# A fitted model's guesses

## non-crystalline GaGeAs (atomic ratio Ga:Ge:As = 87:5:8)
an ML model of a learned potential results
density: 4.76 g/cm³

## GaSiAsTe glass (atomic ratio Ga:Si:As:Te = 9:11:27:53)
an ML model of a learned potential results
density: 4.92 g/cm³

## amorphous Sc51Te49 oxynitride with 33% N
an ML model of a learned potential results
density: 4.52 g/cm³

## Si–Y–Mg–O glass (18.4 at.% Si, 10.3 at.% Y, 9.6 at.% Mg and 61.8 at.% O)
an ML model of a learned potential results
density: 3.37 g/cm³